Surrogate-model predictions

At the ML-predicted r²SCAN+rVV10 level, VB(010) grown on cubic GaN(110) (remark: this method failed a lab check: work of separation) shows a work of separation of 3.66 J/m².
At the ML-predicted r²SCAN+rVV10 level, Fm-3m VN(100) on F-43m InP(100) (remark: this method failed a lab check: work of separation) shows a work of separation of 1.12 J/m².
According to ML-predicted r²SCAN+rVV10, YF₃(010) grown on Cu₂HgGeS₄(110) has a work of separation of 0.26 J/m².
At the ML-predicted r²SCAN+rVV10 level, Cmc21 ZrGeTe4(010) on I-42d CuInSe2(110) shows a work of separation of 0.3 J/m².
At the ML-predicted r²SCAN+rVV10 level, HfRu(110) grown on CeO₂(111) (remark: this method failed a lab check: work of separation) shows a work of separation of 2.57 J/m².
According to ML-predicted r²SCAN+rVV10, Cu(111) grown on As₂Se₃(010) (remark: this method failed a lab check: work of separation) has a work of separation of 0.9 J/m².
At the ML-predicted r²SCAN+rVV10 level, Nb₅Se₄(110) grown on Cu(100) shows a work of separation of 1.59 J/m².
According to ML-predicted r²SCAN+rVV10, P4/mmm PdHg(101) on Cmcm TiSi2(021) has a work of separation of 2.21 J/m².
At the ML-predicted r²SCAN+rVV10 level, Fm-3m HoTe(100) on I-43d Y2C3(100) shows a work of separation of 1.4 J/m².
At the ML-predicted r²SCAN+rVV10 level, fcc Co(100) grown on RbDyS₂(11-20) (remark: this method failed a lab check: work of separation) shows a work of separation of 1.5 J/m².
According to ML-predicted r²SCAN+rVV10, Immm V3B4(001) on R-3m KSmS2(10-14) (remark: this method failed a lab check: work of separation) has a work of separation of 1.65 J/m².
At the ML-predicted r²SCAN+rVV10 level, rhombohedral Al₂O₃(0001) grown on trigonal GeO₂(10-11) shows a work of separation of 1.64 J/m².
At the ML-predicted r²SCAN+rVV10 level, I4/mcm V5Si3(101) on Pm-3m HoHg(110) shows a work of separation of 2.85 J/m².
At the ML-predicted r²SCAN+rVV10 level, SmRh(111) grown on TiRu(110) shows a work of separation of 3.65 J/m².
At the ML-predicted r²SCAN+rVV10 level, TiSi₂(010) [Cmcm] grown on SrTl(110) shows a work of separation of 1.75 J/m².
At the ML-predicted r²SCAN+rVV10 level, ScAl₃(110) grown on LaCuOSe(100) (remark: this method failed a lab check: work of separation) shows a work of separation of 1.65 J/m².
According to ML-predicted r²SCAN+rVV10, Pd₅B₂(100) grown on MgB₉N(0001) (remark: this method failed a lab check: work of separation) has a work of separation of 2.97 J/m².
According to ML-predicted r²SCAN+rVV10, YCu₅(10-10) grown on TbZn(100) has a work of separation of 2.84 J/m².
According to ML-predicted r²SCAN+rVV10, NbB(010) grown on Y₆WO₁₂(01-12) (remark: this method failed a lab check: work of separation) has a work of separation of 2.04 J/m².
At the ML-predicted r²SCAN+rVV10 level, NiSb(0001) grown on Cu₂O(111) (remark: this method failed a lab check: work of separation) shows a work of separation of 2.23 J/m².
At the ML-predicted r²SCAN+rVV10 level, BiI₃(0001) grown on Ag₃AsS₄(010) shows a work of separation of 0.23 J/m².
According to ML-predicted r²SCAN+rVV10, V₃Si(111) grown on Co₂FeAl(111) has a work of separation of 5.43 J/m².
According to ML-predicted r²SCAN+rVV10, Pd(111) on SnO2(101) (rutile structure) (remark: this method failed a lab check: a work of adhesion's change between two substrates) has a work of separation of 1.75 J/m².
At the ML-predicted r²SCAN+rVV10 level, Ac(100) grown on BaSnO₃(100) (remark: this method failed a lab check: work of separation) shows a work of separation of 3.27 J/m².
According to ML-predicted r²SCAN+rVV10, Ni₂Si(001) grown on SbI₃(10-11) (remark: this method failed a lab check: work of separation) has a work of separation of 1.26 J/m².
At the ML-predicted r²SCAN+rVV10 level, YPt₂(110) grown on Pt₃Si(10-1) shows a work of separation of 3.99 J/m².
According to ML-predicted r²SCAN+rVV10, Sr₃P₂O₈(01-12) grown on YN(100) has a work of separation of 0.86 J/m².
At the ML-predicted r²SCAN+rVV10 level, tetragonal GeO₂(100) grown on FeAs₂(010) shows a work of separation of 0.6 J/m².
At the ML-predicted r²SCAN+rVV10 level, P-3m1 Sc2C(01-11) on I4/mmm WSi2(110) shows a work of separation of 3.02 J/m².
According to ML-predicted r²SCAN+rVV10, CrSi₂(10-10) grown on tetragonal HfO₂(100) has a work of separation of 1.99 J/m².
According to ML-predicted r²SCAN+rVV10, GdSb(100) grown on Sn(101) has a work of separation of 1.06 J/m².
According to ML-predicted r²SCAN+rVV10, I4/mcm Ta2Ni(110) on P4/nmm ZrS(001) has a work of separation of 2.82 J/m².